Formula; Theory; Remark; low-frequency dielectric constant
amorphous Te₀.₅₈Zr₀.₁₆Hf₀.₁₅La₀.₁₁O₁.₉₅; ML-r²SCAN; a learned potential made the glass; 18
amorphous silicon aluminum oxynitride (Si₀.₇₃Al₀.₂₇O₁.₀₉₃N₀.₅₁₄); ML-r²SCAN; a learned potential made the glass; 6.4
amorphous Ga61P39; ML-r²SCAN; a learned potential made the glass; 17
amorphous Te₀.₃₇Ge₀.₂₄Si₀.₂₃S₀.₁₆; ML-r²SCAN; a learned potential made the glass; 14
amorphous Si₀.₇₃Zr₀.₁₄La₀.₁₃O₁.₉₄; ML-r²SCAN; a learned potential made the glass; 7.4
amorphous Si56Al29B15 oxynitride with 20% N; ML-r²SCAN; a learned potential made the glass; 5.6
amorphous As52Ti39B9 oxynitride with 23% N; ML-r²SCAN; a learned potential made the glass; 17
amorphous Sn₀.₈₃Zn₀.₁₁Ba₀.₀₆Ox; ML-r²SCAN; a learned potential made the glass; 14
amorphous Sc₀.₅₂Hf₀.₃₁Sr₀.₁₁W₀.₀₆O₁.₆₉; ML-r²SCAN; a learned potential made the glass; 19
amorphous Al81N19 oxide; ML-r²SCAN; a learned potential made the glass; 9
amorphous gallium silicon aluminum oxynitride (Ga₀.₅₄Si₀.₃₁Al₀.₁₅O₀.₇₄₃N₀.₆₀₈); ML-r²SCAN; a learned potential made the glass; 10
amorphous Si70Ba18C12 oxynitride with 55% N; ML-r²SCAN; a learned potential made the glass; 9
amorphous Te₀.₄₇La₀.₃₂Ti₀.₂₁O₁.₈₄; ML-r²SCAN; a learned potential made the glass; 20
amorphous InSnZnOx (In:Sn:Zn = 41:33:26); ML-r²SCAN; a learned potential made the glass; 15
amorphous In₀.₄₃Ga₀.₃Al₀.₁₆Zn₀.₁₁O₁.₄₅; ML-r²SCAN; a learned potential made the glass; 13
amorphous Al74La26 oxynitride with 50% N; ML-r²SCAN; a learned potential made the glass; 15
amorphous Ge₀.₅₉Al₀.₂₂Se₀.₁₉; ML-r²SCAN; a learned potential made the glass; 17
amorphous Te₀.₃₃Sn₀.₃₂Sb₀.₂₄Se₀.₁₁; ML-r²SCAN; a learned potential made the glass; 42
amorphous Si₀.₅₄Ta₀.₃₇Al₀.₀₉O₂.₁₄; ML-r²SCAN; a learned potential made the glass; 7.3
amorphous Zr₀.₈₆Ta₀.₁₄Ox; ML-r²SCAN; a learned potential made the glass; 24
amorphous Hf₀.₄₉Ge₀.₃₂S₀.₁₉; ML-r²SCAN; a learned potential made the glass; 18
amorphous Hf₀.₃₉Al₀.₃₅Ta₀.₂₆O₁.₉₆; ML-r²SCAN; a learned potential made the glass; 15
amorphous Si₀.₄₂B₀.₄₂Al₀.₁₆O₁.₇₁; ML-r²SCAN; a learned potential made the glass; 4.0
amorphous Hf94Al6 oxynitride with 39% N; ML-r²SCAN; a learned potential made the glass; 23
amorphous Se₀.₃₆Sb₀.₃Ag₀.₂₂Ga₀.₁₂; ML-r²SCAN; a learned potential made the glass; 28
amorphous silicon magnesium boron oxynitride (Si₀.₅₄Mg₀.₄B₀.₀₆O₀.₅₅₄N₀.₆₇₇); ML-r²SCAN; a learned potential made the glass; 9
amorphous Sn57In29Al14 oxide; ML-r²SCAN; a learned potential made the glass; 14
amorphous In₀.₅₃Zn₀.₃₃Si₀.₁₄O₁.₄₁; ML-r²SCAN; a learned potential made the glass; 13
amorphous Se₀.₇₂S₀.₂₈; ML-r²SCAN; a learned potential made the glass; 6.8
amorphous Zr₀.₅₉Nb₀.₂₃La₀.₁₈O₂.₀₂; ML-r²SCAN; a learned potential made the glass; 24
amorphous Mg32Al30Nb28Ta10 oxide; ML-r²SCAN; a learned potential made the glass; 14
amorphous silicon boron aluminum oxynitride (Si₀.₇₆B₀.₁₈Al₀.₀₆O₀.₃₈₇N₀.₉₉₅); ML-r²SCAN; a learned potential made the glass; 7.1